# Neural-network predictions

## amorphous Si$_{0.63}$Sb$_{0.37}$
ML-r2SCAN with HSE06's shift results
remark: a learned potential made the glass; this method failed a lab check
estimated Tauc gap: 0.73 eV

## film of tetragonal W$_{5}$Si$_{3}$ (110) on orthorhombic SrSi$_{6}$N$_{8}$ (010)
ML-r2SCAN+rVV10 with HSE06 band edges results
remark: this method failed a lab check
n-type barrier height: 2.30 eV

## Sc$_{3}$In contact to c-BN (001)
ML-r2SCAN meta-GGA results
interface energy: 1.04 J m-2

## GaHfTaO$_{6}$ in P4$_{2}$nm, no. 102
ML-HSE06 hybrid DFT results
estimated band-gap energy: 4.49 eV